Surrogate-model predictions

Crystal  Theory  Remark  Interfacial work of separation [J m-2]
Ti2N (210)/Ge (110) junction  estimated r2SCAN+rVV10  this method failed a lab check: work of separation  2.94
Pnnm Pd2B(110) on Fd-3m ScNi2(110)  estimated r2SCAN+rVV10  -  3.78
Cmcm TiSi2(010) on Pa-3 PtP2(100)  estimated r2SCAN+rVV10  this method failed a lab check: work of separation  2.87
ThN (111)/ScNi2 (111) junction  estimated r2SCAN+rVV10  -  3.9
TiAl3 (112)/Pt3Si (110) junction  estimated r2SCAN+rVV10  -  4
Fm-3m NdTe(100) on Fm-3m HfO2(111)  estimated r2SCAN+rVV10  this method failed a lab check: work of separation  0.7
AlTi4N3 (0001)/HfSi (001) junction  estimated r2SCAN+rVV10  -  3.7
YH2 (110)/Rb2PbCl6 (110) junction  estimated r2SCAN+rVV10  this method failed a lab check: work of separation  3.02
MgB2 (10-10)/NiO (100) junction  estimated r2SCAN+rVV10  this method failed a lab check: work of separation  2.59
PtSe2 (0001)/Sn (101) junction  estimated r2SCAN+rVV10  -  0.6
Cd (0001) bonded to spinel-type ZnAl2O4 (001)  estimated r2SCAN+rVV10  this method failed a lab check: a work of adhesion's change between two substrates  0.51
Pm-3m Cu3Au(110) on C2/m TiO(001)  estimated r2SCAN+rVV10  -  2.33